Al4 Sr1 Te7 (No. 7) was studied in ML-r2SCAN+rVV10, where its average sound speed v_avg equals 1.68 km/s.
Within ML-r²SCAN, Cu4 Sc1 Y5 (No. 123) is found to have a D(EF) of 0.683 per eV per atom.